Estimates, from a fitted model

ML-estimated T_m [K]
Sr3Ge2S7, 1400
MnIn4PPd6S7, 1200
Sn0.997S0.4Se0.6, 1100
Cd3CuBr8, 720
Ti2Li3H6N5I2, 810
F, 78
Cd2Ca, 970
SnSc, 1700
SrV2, 1300
HoAl3Rh, 1700
LiTeCN, 580
CrGeRh, 1500
CaIn2Se2O2, 1400
Mg2KF5, 1300
MoBr4O, 440
Mg4Sb2O9 (P-3c1), 2100
Nd1.99Mo0.01O3, 2500
AlBSi, 1300
RbInTe2, 1000
VAl2, 1700
EuYO3 (Pnma), 2500
BiAg3S3, 840
Fe6HCNO10, 1300